All values below are estimates from a machine-learned model of what the named method would give, not calculations or measurements. Some random noise has been added.

ML-HSE06 | a single O adatom with one Ni atom in place of a host W atom as its nearest neighbour in monolayer WS2 | pair dissociation energy (energy needed to split the neutral pair into isolated neutral defects) | 0.9 eV
Using ML-r2SCAN, we find that the bulk-to-interface transfer energy (dopant energy at the best interface site minus that in the semiconductor) for one W atom in an interstitial position at the junction of V3Si and Si(110) (remark: an idealized interface) is about -2.5 eV.
Checked the ML-r2SCAN relaxed work of separation (cost per unit area of detaching the film, with the impurity on the more favourable face) for an overlayer of Cu(111) on NiGe(011) (MnP structure) with 2.8e14 atoms/cm² of O at the buried interface (remark: not checked against measurements) and got 1.9 J/m2.
The table lists the ML-r2SCAN interface segregation energy (lowest-energy interface site minus semiconductor bulk site) for TaMoN on Si(001) with the Zn interstitial at the interface (remark: an idealized interface) as about -1.5 eV.
The separation energy per unit area (after relaxation, impurity kept on the side that minimizes the energy) obtained with ML-r2SCAN+rVV10 for a layer of TiN(001) on a substrate of N-ended Ta2N(-12-11) (ε-Fe2N structure) with P at a dose of 1.3e15 cm^-2 sandwiched between them (remark: this method has passed no lab check, and failed one on pairs that react) is 1.1 J/m2.
The interfacial dopant segregation energy obtained with ML-r2SCAN for Se at a site normally held by Si at the LaSe (relaxed from COD 1539378)/Si(111) interface (remark: an idealized interface) is -2.9 eV.
In ML-r2SCAN, the best-site segregation energy (interface minus semiconductor interior) associated with the Fe interstitial at the junction of La (fcc) and Ge(110) (remark: an idealized interface) is -2.5 eV.
The value we adopt for the ML-HSE06 pair binding energy (neutral charge states, negative if unbound) of an extra Al atom between lattice sites as a nearest neighbour of the Te_O substitutional defect in HfZrO4 (Pc) is -0.5 eV.
The predicted segregation energy (negative when the best interface site is more stable than a site inside the semiconductor) for the Sb (arsenic type)/Si(110) interface with an extra Mo atom between lattice sites (remark: an idealized interface), using ML-r2SCAN, is -0.1 eV.
ML-r2SCAN puts the segregation energy per dopant atom for the Zn_i defect at the Rh2Si/Si(110) interface (remark: an idealized interface) at -2.2 eV.
